Surrogate-model predictions

Compound & System & Method & Binding energy of the complex (Sb$_{Si}^{•}$ + Sc$_{Si}$′ ⇌ (Sb$_{Si}$-Sc$_{Si}$)$^{×}$, positive means attraction) [eV] \\
\hline
4H-carborundum & substitutional Sc on the Si site paired with substitutional Sb on the Si site (Sc$_{Si}$–Sb$_{Si}$) & ML-HSE06 & 0.34 \\